Values estimated by a neural network.

At the ML-r2SCAN+rVV10 with HSE06 band edges level, Fd-3m ZrMo2(111) on P-3m1 CaMg2Bi2(0001) (remark: this method failed a lab check) shows an n-type Schottky barrier of 0.42 eV. At the ML-r2SCAN+rVV10 with HSE06 band edges level, a Ta₂N (10-10) contact to NaI (100), lattice match 2 (remark: this method failed a lab check) shows an n-type Schottky barrier of 1.18 eV. According to ML-r2SCAN+rVV10 with HSE06 band edges, a TaP (001) contact to Si (111) (remark: this method failed a lab check) has an n-type Schottky barrier of 0.45 eV. At the ML-r2SCAN+rVV10 with HSE06 band edges level, an YH₂ (110) contact to SrO (100), lattice match 2 (remark: this method failed a lab check) shows an n-type Schottky barrier of 0.79 eV. According to ML-r2SCAN+rVV10 with HSE06 band edges, a SmRh (100) contact to AlP (110) (remark: this method failed a lab check; 4f levels left out) has an n-type Schottky barrier of 0.74 eV. According to ML-r2SCAN+rVV10 with HSE06 band edges, Fm-3m ScSe(100) on R-3m Bi2Te3(0001) (remark: this method failed a lab check) has an n-type Schottky barrier of -0.99 eV. According to ML-r2SCAN+rVV10 with HSE06 band edges, P63/mmc PdTe(10-10) on P-3m1 Hf2N2S(0001) (remark: this method failed a lab check) has an n-type Schottky barrier of 0.61 eV. At the ML-r2SCAN+rVV10 with HSE06 band edges level, P-6m2 WN(0001) on Pnma SrHfO3(010), fit 3 (remark: this method failed a lab check) shows an n-type Schottky barrier of 2.05 eV. According to ML-r2SCAN+rVV10 with HSE06 band edges, a Ta₂GaC (0001) contact to Co₃O₄ (110) (remark: this method failed a lab check) has an n-type Schottky barrier of 1.31 eV. At the ML-r2SCAN+rVV10 with HSE06 band edges level, an Au (111) contact to InGaSb₂ (001) [zincblende (100)] (remark: this method failed a lab check) shows an n-type Schottky barrier of 0.12 eV. According to ML-r2SCAN+rVV10 with HSE06 band edges, a Ti (0001) contact to GeSe (100) (remark: this method failed a lab check) has an n-type Schottky barrier of 0.32 eV. At the ML-r2SCAN+rVV10 with HSE06 band edges level, Im-3m Nb(110) on F-43m ZnS(110), fit 3 (remark: this method failed a lab check) shows an n-type Schottky barrier of 0.83 eV. According to ML-r2SCAN+rVV10 with HSE06 band edges, a Ra (110) contact to SrTiO₃ (100) (remark: this method failed a lab check) has an n-type Schottky barrier of 0.09 eV. At the ML-r2SCAN+rVV10 with HSE06 band edges level, a TiSi (001) contact to RbN₃ (100) (remark: this method failed a lab check) shows an n-type Schottky barrier of 2.11 eV. According to ML-r2SCAN+rVV10 with HSE06 band edges, a CoSi₂ (110) contact to Pb₂ZrTiO₆ (110) [perovskite (100)] (remark: this method failed a lab check) has an n-type Schottky barrier of 1.01 eV. According to ML-r2SCAN+rVV10 with HSE06 band edges, Fm-3m Pd(111) on Fddd Ga2Se3(001) (remark: this method failed a lab check) has an n-type Schottky barrier of 0.66 eV. According to ML-r2SCAN+rVV10 with HSE06 band edges, an YSi (111) contact to AlF₃ (11-20) (remark: this method failed a lab check) has an n-type Schottky barrier of 2.26 eV. According to ML-r2SCAN+rVV10 with HSE06 band edges, a PdHg (110) contact to As₂Se₃ (010) (remark: this method failed a lab check) has an n-type Schottky barrier of 0.93 eV. According to ML-r2SCAN+rVV10 with HSE06 band edges, an Al (111) contact to Rb₂HgO₂ (001) (remark: this method failed a lab check) has an n-type Schottky barrier of 2.66 eV. At the ML-r2SCAN+rVV10 with HSE06 band edges level, a DyH₂ (111) contact to CaGa₄O₇ (110) (remark: this method failed a lab check; 4f levels left out) shows an n-type Schottky barrier of 0.22 eV. At the ML-r2SCAN+rVV10 with HSE06 band edges level, P63/mmc Ti2AlC(0001) on F-43m ZnS(110) (remark: this method failed a lab check) shows an n-type Schottky barrier of 0.74 eV. According to ML-r2SCAN+rVV10 with HSE06 band edges, a CoSi₂ (111) contact to InF₃ (0001) (remark: this method failed a lab check) has an n-type Schottky barrier of 0.83 eV. According to ML-r2SCAN+rVV10 with HSE06 band edges, an In (001) contact to GdScO₃ (100) (remark: this method failed a lab check; 4f levels left out) has an n-type Schottky barrier of 2.45 eV. At the ML-r2SCAN+rVV10 with HSE06 band edges level, a V₂AlC (0001) contact to hexagonal GaN (11-20) (remark: this method failed a lab check) shows an n-type Schottky barrier of 0.67 eV. According to ML-r2SCAN+rVV10 with HSE06 band edges, a MnSb (10-10) contact to Zn₂SiO₄ (11-20) (remark: this method failed a lab check) has an n-type Schottky barrier of 1.52 eV. At the ML-r2SCAN+rVV10 with HSE06 band edges level, a TbTe (100) contact to Bi₂S₃ (100) (remark: this method failed a lab check; 4f levels left out) shows an n-type Schottky barrier of -0.36 eV. According to ML-r2SCAN+rVV10 with HSE06 band edges, a W₂C (101) contact to SnO₂ (100) (remark: this method failed a lab check) has an n-type Schottky barrier of -0.35 eV. At the ML-r2SCAN+rVV10 with HSE06 band edges level, a Fe₃Al₂Si₄ (010) contact to Cu₂CdSiTe₄ (001) (remark: this method failed a lab check) shows an n-type Schottky barrier of 0.53 eV. According to ML-r2SCAN+rVV10 with HSE06 band edges, an AlB2-type YSi₂ (10-11) contact to NdN (100) (remark: this method failed a lab check; 4f levels left out) has an n-type Schottky barrier of -0.45 eV. At the ML-r2SCAN+rVV10 with HSE06 band edges level, a Nb₃Au (111) contact to CaCO₃ (10-11) (remark: this method failed a lab check) shows an n-type Schottky barrier of 2.51 eV. At the ML-r2SCAN+rVV10 with HSE06 band edges level, an Au (110) contact to SrAgP (10-10) (remark: this method failed a lab check) shows an n-type Schottky barrier of 1.06 eV. According to ML-r2SCAN+rVV10 with HSE06 band edges, a Pt₂Si (101) contact to AlGaN₂ (010) [wurtzite (10-10)] (remark: this method failed a lab check) has an n-type Schottky barrier of 2.32 eV.